formula & space group & theory & effective mass of electrons [m_0] \\
\hline
orthorhombic Mo$_2$MnO$_8$ & Pnna, No. 52 & ML-r2SCAN+U+rVV10 & 3.6 \\
tetragonal Ca$_2$Rb$_2$SbP & P4mm, No. 99 & ML-r2SCAN+rVV10 & 0.32 \\